Machine-learning estimates, not calculations

At the estimated r²SCAN+rVV10 level, delafossite PtCoO<sub>2</sub>(0001) grown on trigonal Co<sub>2</sub>AlSi<sub>2</sub>(01-11) shows a W<sub>sep</sub> of 5.3 J/m2.

At the estimated r²SCAN+rVV10 level, orthorhombic V<sub>2</sub>B<sub>3</sub>(010) grown on monoclinic Ga<sub>2</sub>Se<sub>3</sub>(010) (remark: this method failed a lab check: work of separation) shows a W<sub>sep</sub> of 2.2 J/m2.

According to estimated r²SCAN+rVV10, P63/mmc Pm(0001) on Fm-3m LiI(100) (remark: this method failed a lab check: work of separation) has a W<sub>sep</sub> of 0.7 J/m2.

At the estimated r²SCAN+rVV10 level, a film of Ru(0001) on SrMoO<sub>4</sub>(001) (scheelite type) (remark: this method failed a lab check: a work of adhesion's change between two substrates) shows a W<sub>sep</sub> of 1 J/m2.

According to estimated r²SCAN+rVV10, monoclinic ZnV<sub>2</sub>O<sub>6</sub>(001) grown on fluorite CaF<sub>2</sub>(110) has a W<sub>sep</sub> of 0.4 J/m2.

According to estimated r²SCAN+rVV10, orthorhombic Zr<sub>3</sub>AlN(001) grown on antifluorite Li<sub>2</sub>O(111) (remark: this method failed a lab check: work of separation) has a W<sub>sep</sub> of 1.2 J/m2.

According to estimated r²SCAN+rVV10, a film of Al<sub>3</sub>Sc(111) on Ti<sub>2</sub>N(101) (anti-rutile type) (remark: this method has passed no lab check, and failed one on pairs that react) has a W<sub>sep</sub> of 3 J/m2.

According to estimated r²SCAN+rVV10, fluorite-type PtIn<sub>2</sub>(111) grown on α-V<sub>3</sub>S(110) has a W<sub>sep</sub> of 1.9 J/m2.

At the estimated r²SCAN+rVV10 level, hexagonal Co(10-10) grown on hexagonal Zr(0001) shows a W<sub>sep</sub> of 4.5 J/m2.

According to estimated r²SCAN+rVV10, a film of Ga(010) on TaC(001) (rock salt type) (remark: this method has passed no lab check, and failed one on pairs that react) has a W<sub>sep</sub> of 1.6 J/m2.

According to estimated r²SCAN+rVV10, orthorhombic YGe(111) grown on fcc Ag(100) has a W<sub>sep</sub> of 1.8 J/m2.

According to estimated r²SCAN+rVV10, β-PbF<sub>2</sub>(110) grown on hexagonal SrIn<sub>2</sub>P<sub>2</sub>(10-10) has a W<sub>sep</sub> of 0.4 J/m2.

At the estimated r²SCAN+rVV10 level, fcc Cu(110) grown on sillenite Bi<sub>12</sub>GeO<sub>20</sub>(110) (remark: this method failed a lab check: work of separation) shows a W<sub>sep</sub> of 1 J/m2.

At the estimated r²SCAN+rVV10 level, cubic GaAs(100) grown on cubic BaTe(100) shows a W<sub>sep</sub> of 0.5 J/m2.

According to estimated r²SCAN+rVV10, tetragonal Cu<sub>2</sub>CdSiTe<sub>4</sub>(001) grown on tetragonal TlInSe<sub>2</sub>(211) has a W<sub>sep</sub> of 0.5 J/m2.

According to estimated r²SCAN+rVV10, a film of Cu(001) on SrSnO<sub>3</sub>(001) (orthorhombic perovskite type) (remark: this method failed a lab check: a work of adhesion's change between two substrates) has a W<sub>sep</sub> of 1.6 J/m2.

According to estimated r²SCAN+rVV10, orthorhombic Si<sub>2</sub>N<sub>2</sub>O(110) grown on rhombohedral Ga<sub>2</sub>O<sub>3</sub>(10-11) has a W<sub>sep</sub> of 2.4 J/m2.

At the estimated r²SCAN+rVV10 level, rhombohedral Bi(0001) grown on L12 VIr<sub>3</sub>(100) shows a W<sub>sep</sub> of 2 J/m2.

At the estimated r²SCAN+rVV10 level, cubic V<sub>3</sub>Si(110) grown on rhombohedral Al<sub>2</sub>O<sub>3</sub>(01-12) (remark: this method failed a lab check: work of separation) shows a W<sub>sep</sub> of 2.3 J/m2.

At the estimated r²SCAN+rVV10 level, P-6m2 TaN(10-11) on R-3c InF3(01-12) (remark: this method failed a lab check: work of separation) shows a W<sub>sep</sub> of 3.1 J/m2.

At the estimated r²SCAN+rVV10 level, a film of Zr(0001) on C-terminated Ti<sub>3</sub>AlC(111) (antiperovskite type) (remark: this method has passed no lab check, and failed one on pairs that react) shows a W<sub>sep</sub> of 4.6 J/m2.

According to estimated r²SCAN+rVV10, a film of Ni(001) on AlPO<sub>4</sub>(10−12) (berlinite type) (remark: this method failed a lab check: a work of adhesion's change between two substrates) has a W<sub>sep</sub> of 1.1 J/m2.

At the estimated r²SCAN+rVV10 level, P6/mmm ScB2(10-11) on Pm-3m HfIr3(110) shows a W<sub>sep</sub> of 4.7 J/m2.

At the estimated r²SCAN+rVV10 level, a film of Pd(111) on KBr(001) (rock salt type) (remark: this method failed a lab check: a work of adhesion's change between two substrates) shows a W<sub>sep</sub> of 0.6 J/m2.

According to estimated r²SCAN+rVV10, hexagonal Tc(10-11) grown on hexagonal Zr(10-11) has a W<sub>sep</sub> of 4.8 J/m2.

At the estimated r²SCAN+rVV10 level, P-3m1 SnSe2(0001) on C2/m In2Si2O7(010) shows a W<sub>sep</sub> of 0.5 J/m2.

At the estimated r²SCAN+rVV10 level, Im-3m Ra(110) on Pmc21 AlGaN2(010) [wurtzite (10-10)] (remark: this method failed a lab check: work of separation) shows a W<sub>sep</sub> of 1.4 J/m2.

According to estimated r²SCAN+rVV10, monoclinic Te<sub>2</sub>O<sub>5</sub>(10-1) grown on rhombohedral KTbS<sub>2</sub>(0001) has a W<sub>sep</sub> of 0.5 J/m2.

At the estimated r²SCAN+rVV10 level, trigonal HfTe<sub>2</sub>(0001) grown on orthorhombic CaAg(010) shows a W<sub>sep</sub> of 1 J/m2.

At the estimated r²SCAN+rVV10 level, Pm-3m TiRe(100) on P-43m Cu3NbSe4(100) (remark: this method failed a lab check: work of separation) shows a W<sub>sep</sub> of 2 J/m2.

According to estimated r²SCAN+rVV10, orthorhombic CuTe(001) grown on orthorhombic Ca<sub>2</sub>Si(001) (remark: this method failed a lab check: work of separation) has a W<sub>sep</sub> of 0.9 J/m2.

At the estimated r²SCAN+rVV10 level, ZrSi2-type HfGe<sub>2</sub>(010) grown on rock-salt ThP(100) shows a W<sub>sep</sub> of 1.7 J/m2.